Estimated by a model fitted to DFT

## Cu$_3$Au(111)/Si-terminated Ti$_3$SiC$_2$(0001) interface
ML-predicted r²SCAN+rVV10 results
remark: this method has passed no lab check, and failed one on pairs that react
work of separation: 2.96 J/m²

## P$\bar{3}$m1 Ge$_2$Sb$_2$Te$_5$(0001)/Fm$\bar{3}$m ZrO$_2$(111)
ML-predicted r²SCAN+rVV10 results
work of separation: 0.32 J/m²

## Fd$\bar{3}$m LiGa(111)/Fd$\bar{3}$m MgCu$_2$(111)
ML-predicted r²SCAN+rVV10 results
work of separation: 1.93 J/m²

## P4/mcc TaTe$_4$(110)/I$\bar{4}$3d Th$_3$Sb$_4$(110)
ML-predicted r²SCAN+rVV10 results
remark: this method failed a lab check: work of separation
work of separation: 0.88 J/m²